compound; symmetry; method; longitudinal sound speed [km/s]
Sr4PdPt3; Pmm2; ML-r2SCAN meta-GGA; 3.23
Rb₂U₃(HMoO₃)₄(MoO₄)₂; C2/m; ML-r2SCAN+U; 4.90
Co₃CrO₈; C2/m; ML-r2SCAN+U+rVV10; 5.40
Ca2RhZn3; P63/mmc; ML-r2SCAN meta-GGA; 4.47